In place of calculations or measurements, all entries below give a machine-learned model's estimate of what the named method would yield. Some random noise has been added.

For a single Hf adatom next to P occupying one Se site in 1L-WSe2, the neutral-pair binding energy expected from ML-estimated HSE06 is 1.3 eV.
Next is a complex of Ca on the Zn site and C on the O site in zinc(II) oxide, where ML-estimated HSE06 puts the E_b for neutral defects (energy released on pairing) at -0.5 eV.
For the binding energy (positive if they attract) (between neutral defects) of the Ag_i-Cl_O complex in C-type scandium oxide, ML-estimated HSE06 yields about -0.6 eV.
Based on ML-estimated HSE06, the binding energy of the added interstitial for Si containing C at an interstitial site attached to a vacancy whose nearest neighbours include four B (remark: all defects neutral) is estimated at about 2.53 eV.
For an extra O atom on the monolayer adjacent to the S_Se substitutional defect in 1L-WSe2, the ML-estimated HSE06 binding energy (energy released when two neutral defects form a neutral pair) is 0.56 eV.
Next is the CaSi/SiGe(001) interface with a single Cu interstitial (remark: an idealized interface), where ML-estimated r²SCAN puts the segregation energy (dopant energy at the best interface site minus that inside the semiconductor) at -0.8 eV.
The relaxed separation work for Bi(0001) bonded to MoSi2(110) with 1 ML of Cl in between (remark: this method has passed no lab check, and failed one on pairs that react), according to ML-estimated r2SCAN+rVV10, is 0.4 J m-2.
We consider an interface holding 3.0e14 atoms/cm² of B between Ag(001) and Ta-terminated Ta2B(001) (remark: this method has passed no lab check, and failed one on pairs that react), for which the ML-estimated r2SCAN+rVV10 work of separation is about 3.43 J m-2.
As for a single Zn atom replacing Si sitting between the Ca5Ge3 film and the Si(110) surface (remark: an idealized interface), the dopant segregation energy (best interface site relative to the semiconductor interior, negative if the interface is preferred) with ML-estimated r²SCAN comes out at about -2.15 eV.
For reference, the ML-estimated r²SCAN best-site segregation energy (interface minus semiconductor interior) for the O_i defect in the interfacial region of Pt (fcc)/Ge(111) (remark: an idealized interface) is -0.56 eV.
If ML-estimated r²SCAN is used for the H_i defect at the interface that SiGe(001) forms with Al (fcc) (remark: an idealized interface), the resulting interface segregation energy is -1.2 eV.
The ML-estimated HSE06 number for the association energy (positive if bound) for neutral defects of the Ag-Cd pair (Ag_Si–Cd_Si) in diamond cubic Si (Fd-3m, cubic) is about 1.3 eV.
